Estimates for ideal, clean interfaces

surrogate r2SCAN+rVV10 run on AgMg (110) in contact with YF3 (010) (remark: this method failed a lab check: a work of adhesion's change between two substrates) finished: ideal work of separation = 0.37 J/m²
surrogate r2SCAN+rVV10 run on P63/mmc Ru (10-10)/R-3m CdCN2 (01-12) junction (remark: this method failed a lab check: work of separation) finished: ideal work of separation = 1.46 J/m²
surrogate r2SCAN+rVV10 run on P42/nmc Nb4O5 (100)/R-3c AlF3 (10-14) junction (remark: this method failed a lab check: work of separation) finished: ideal work of separation = 2.34 J/m²
surrogate r2SCAN+rVV10 run on Fm-3m Cu (100)/I4/mmm TiGa3 (001) junction finished: ideal work of separation = 3.02 J/m²
surrogate r2SCAN+rVV10 run on P63/mmc GaSe (0001)/I41/a CaMoO4 (112) junction finished: ideal work of separation = 0.27 J/m²
surrogate r2SCAN+rVV10 run on I4mm Pb2ZrTiO6 (110) [perovskite (100)]/Pm-3m Mg3NF3 (100) junction finished: ideal work of separation = 2.82 J/m²
surrogate r2SCAN+rVV10 run on Cmcm Pd3S (001)/Pm-3m CsHgF3 (110) junction (remark: this method failed a lab check: work of separation) finished: ideal work of separation = 1.1 J/m²
surrogate r2SCAN+rVV10 run on Pm-3m SmRh(100) on I4/mcm CuAl2(110) finished: ideal work of separation = 4.2 J/m²
surrogate r2SCAN+rVV10 run on P21/c TaON (100)/I4/mmm OsAl2 (001) junction finished: ideal work of separation = 2.45 J/m²
surrogate r2SCAN+rVV10 run on P63mc AlN (0001)A/P-3m1 CaMg2N2 (0001) junction finished: ideal work of separation = 2.18 J/m²
surrogate r2SCAN+rVV10 run on P42/mnm IrO2(110) on Pnma TiB(210) finished: ideal work of separation = 4.72 J/m²
surrogate r2SCAN+rVV10 run on P-31m Ta2N (0001)/P6/mmm SrPd5 (10-10) junction finished: ideal work of separation = 5.08 J/m²